## strontium zirconium yttrium aluminum oxide glass (Zr/(Sr+Zr+Y+Al) = 0.22, Y/(Sr+Zr+Y+Al) = 0.13, Al/(Sr+Zr+Y+Al) = 0.05)
ML-r²SCAN+rVV10 results
remark: a learned potential made the glass
average cation coordination number: 5.82

## zirconium lutetium oxide glass (Lu/(Zr+Lu) = 0.4)
ML-r²SCAN+rVV10 results
remark: a learned potential made the glass
average cation coordination number: 6.36

## barium zirconium oxide glass (Ba0.83Zr0.17O1.17)
ML-r²SCAN+rVV10 results
remark: a learned potential made the glass
average cation coordination number: 5.73

## amorphous Si56Ti44 oxide
ML-r²SCAN+rVV10 results
remark: a learned potential made the glass
average cation coordination number: 4.37

## gallium tin oxide glass (Ga0.9Sn0.1O1.55)
ML-r²SCAN+rVV10 results
remark: a learned potential made the glass
average cation coordination number: 4.78

## amorphous Ta52B48 oxide
ML-r²SCAN+rVV10 results
remark: a learned potential made the glass
average cation coordination number: 4.50

## IGTO glass (Sn:In:Ga = 51:31:18)
ML-r²SCAN+rVV10 results
remark: a learned potential made the glass
average cation coordination number: 5.63

## silicon yttrium boron oxide glass (Y/(Si+Y+B) = 0.31, B/(Si+Y+B) = 0.15)
ML-r²SCAN+rVV10 results
remark: a learned potential made the glass
average cation coordination number: 4.63